Estimates only: a machine-learned model predicted what each named method would give, and no value below is a calculation or measurement. Some random noise has been added.

For the nearest-neighbour pair of Ag occupying one Sr site and substitutional Ru on the Ti site in tetragonal SrTiO3 (remark: all defects neutral), the binding energy expected from ML-HSE06 is about 0.0 eV.
The ML-HSE06 result for the neutral-pair binding energy (positive when the pair is more stable than its separate neutral parts) of a single Sr atom replacing Zn immediately neighbouring the Mo-on-Zn substitution in ZnSe is 0.8 eV.
With ML-HSE06, the binding energy (cost of moving the two defects far apart, all species neutral) for zinc-blende GaAs with the Nb interstitial sitting right next to one Y atom in place of a host Ga atom is about 0.7 eV.
The pairing energy (isolated neutral defects minus neutral pair, positive if bound) obtained with ML-HSE06 for the Sn vacancy paired with Mg on the Sn sublattice at nearest-neighbour distance in SnO (P4/nmm) is about 0.1 eV.
With ML-HSE06, the pair binding energy (energy of the isolated neutral defects minus that of the neutral pair) for monolayer WSe2 containing the S adatom and substitutional Sn on the W site as nearest neighbours is 0.9 eV.
Property: binding energy (separated minus paired, all defects neutral); system: HfO2 (P21/c) with a single Br atom replacing O sitting right next to a single B interstitial; ML-HSE06 value: -1.0 eV.
According to ML-HSE06, the neutral binding energy (referenced to the two isolated neutral defects, positive if pairing is favoured) for the Al_i defect and one Bi atom in place of a host Te atom in adjacent positions in the zinc-blende CdTe lattice equals about 2.3 eV.
The value we adopt for the ML-HSE06 binding energy (separated minus paired, all defects neutral) of Te at a site normally held by S and substitutional P on the S site on neighbouring sites in monolayer WS2 is 1.2 eV.
Next is the first-neighbour pair formed by the Cr_i defect and an extra vanadium atom between lattice sites in zinc-blende AlAs, where ML-HSE06 puts the pair binding energy (neutral charge states, negative if unbound) at 1.8 eV.
If ML-HSE06 is used for the Ni_B substitutional defect in the first coordination shell of Zr occupying one B site in bulk hexagonal BN (remark: all defects neutral), the resulting defect-pair binding energy is 2.0 eV.
Our ML-HSE06 estimate of the neutral complex binding energy for Sc at an interstitial site and the V_Zn defect in adjacent positions in the InGaZnO4 lattice is about 7.8 eV.
Evaluating the binding energy for a pair of adjacent defects in bulk 2H-MoS2 comprising the Mo interstitial and the Ru_i defect (remark: all defects neutral) with ML-HSE06 gives 0.8 eV.
ML-HSE06 | Se substituting for O next to substitutional Li on the Si site in ZrSiO4 | neutral-pair binding energy (positive when the pair is more stable than its separate neutral parts) | 5.66 eV
Property: neutral-state binding energy; system: Ag substituting for Zr and the O vacancy side by side in ZrO2; ML-HSE06 value: 6.12 eV.
Modelling one Ru atom in place of a host W atom directly beside Si on the S sublattice in bulk 2H-WS2 (remark: all defects neutral) with ML-HSE06, one finds that the defect-pair binding energy is 1.3 eV.
For a defect pair in cuprite Cu2O with Sn at a site normally held by Cu next to P occupying one O site, we find the ML-HSE06 binding energy (neutral pair relative to its separate neutral parts, positive if bound) to be 0.4 eV.
With exchange and correlation described by ML-HSE06, the neutral binding energy (referenced to the two isolated neutral defects, positive if pairing is favoured) for the nearest-neighbour pair of one Ti atom in place of a host Al atom and a single W atom replacing Al in AlN (P63mc) is 0.45 eV.
